amorphous Ge73Sn14Mg13 oxide was studied in ML-r2SCAN+rVV10 (remark: a learned potential made the glass), where its ⟨CN_cation⟩ equals 4.57.